Surrogate-model predictions

Task: estimate the ML-predicted r²SCAN+rVV10 result for hexagonal Hf(0001)/cubic ZrC(100).
Answer: W_sep 3.24 J/m²

Q: What does ML-predicted r²SCAN+rVV10 give for P213 RhSi(100) on F-43m BAs(100) (remark: this method failed a lab check: work of separation)?
A: The W_sep is 1.84 J/m².

Q: What does ML-predicted r²SCAN+rVV10 give for hexagonal Zr5Ge3(10-10)/orthorhombic Ta5B6(010)?
A: The W_sep is 4.62 J/m².

Task: estimate the ML-predicted r²SCAN+rVV10 result for Pm-3m MgPd(110) on Fd-3m LaMg2(100).
Answer: W_sep 1.94 J/m²

Q: What does ML-predicted r²SCAN+rVV10 give for orthorhombic ZrSi(010)/rhombohedral Ti5Al2C3(0001)?
A: The W_sep is 4.33 J/m².

Task: estimate the ML-predicted r²SCAN+rVV10 result for hexagonal Hf(10-11)/SnSe(010) (Cmcm) (remark: this method failed a lab check: work of separation).
Answer: W_sep 2.71 J/m²

Q: What does ML-predicted r²SCAN+rVV10 give for hexagonal YCu5(0001)/rhombohedral KNdTe2(10-11) (remark: this method failed a lab check: work of separation)?
A: The W_sep is 0.92 J/m².

Q: What does ML-predicted r²SCAN+rVV10 give for rhombohedral Ni3Se2(01-12)/cubic PtP2(100) (remark: this method failed a lab check: work of separation)?
A: The W_sep is 1.66 J/m².

Task: estimate the ML-predicted r²SCAN+rVV10 result for cubic LaMg(100)/TiSi2(111) (Fddd).
Answer: W_sep 2.77 J/m²

Task: estimate the ML-predicted r²SCAN+rVV10 result for Fd-3m LuIr2(100) on Fm-3m ZrN(100).
Answer: W_sep 2.93 J/m²

Task: estimate the ML-predicted r²SCAN+rVV10 result for antifluorite Rh2P(110)/cubic PtSn2(110).
Answer: W_sep 2.27 J/m²

Q: What does ML-predicted r²SCAN+rVV10 give for tetragonal Hf3Si2(100)/bcc Li(100)?
A: The W_sep is 2.13 J/m².

Task: estimate the ML-predicted r²SCAN+rVV10 result for cubic TaC(100)/cubic Xe(111) (remark: this method failed a lab check: work of separation).
Answer: W_sep 0.32 J/m²

Q: What does ML-predicted r²SCAN+rVV10 give for bcc W(111)/trigonal MgBe2N2(0001) (remark: this method failed a lab check: work of separation)?
A: The W_sep is 1.56 J/m².

Q: What does ML-predicted r²SCAN+rVV10 give for rhombohedral Ga2O3(0001)/orthorhombic CsS(010)?
A: The W_sep is 1.03 J/m².

Q: What does ML-predicted r²SCAN+rVV10 give for tetragonal SnF4(001)/orthorhombic LaAsTe(001)?
A: The W_sep is 0.69 J/m².

Task: estimate the ML-predicted r²SCAN+rVV10 result for orthorhombic ScGe(010)/tetragonal HgCdTe2(100) [zincblende (110)] (remark: this method failed a lab check: work of separation).
Answer: W_sep 1.16 J/m²

Task: estimate the ML-predicted r²SCAN+rVV10 result for hexagonal YCu5(10-10)/tetragonal RbN3(101) (remark: this method failed a lab check: work of separation).
Answer: W_sep 0.76 J/m²

Task: estimate the ML-predicted r²SCAN+rVV10 result for antiperovskite Ti3AlN(111)/L12 CuAu3(110).
Answer: W_sep 3.47 J/m²

Q: What does ML-predicted r²SCAN+rVV10 give for CsCl-type HoHg(100)/cubic AcH2(111)?
A: The W_sep is 1.77 J/m².

Q: What does ML-predicted r²SCAN+rVV10 give for Pm-3n V3Ge(110) on I-42d SiO2(110) (remark: this method failed a lab check: work of separation)?
A: The W_sep is 2.73 J/m².

Task: estimate the ML-predicted r²SCAN+rVV10 result for D03 Fe3Al(100)/orthorhombic SrHfO3(010) (remark: this method failed a lab check: work of separation).
Answer: W_sep 2.03 J/m²

Q: What does ML-predicted r²SCAN+rVV10 give for α-B6O(01-12)/M'-GdTaO4(001)?
A: The W_sep is 2.69 J/m².

Q: What does ML-predicted r²SCAN+rVV10 give for orthorhombic Pd7Se4(100)/tetragonal HfO2(100) (remark: this method failed a lab check: work of separation)?
A: The W_sep is 1.21 J/m².